Neural-network predictions for real and hypothetical materials:

When La2PtSn2 (space group C2/m) is calculated with ML-r²SCAN, the elastic tensor component C66 is 34 GPa.